Machine-learning estimates, not calculations

tetragonal NbPd₃(001) covered by cubic ThSe(100) was studied in surrogate r2SCAN+rVV10, where its ideal work of separation equals 2.39 J m-2.
cubic AgCl(100) covered by hexagonal WC(101̄0) was studied in surrogate r2SCAN+rVV10 (remark: this method failed a lab check: work of separation), where its ideal work of separation equals 1.06 J m-2.
Ce(111) on top of corundum-structured Ga₂O₃(112̄0) was studied in surrogate r2SCAN+rVV10 (remark: this method failed a lab check: a work of adhesion's change between two substrates), where its ideal work of separation equals 2.75 J m-2.
Within surrogate r2SCAN+rVV10, cubic MgPd(111) covered by hexagonal Lu(0001) is found to have an ideal work of separation of 3.44 J m-2.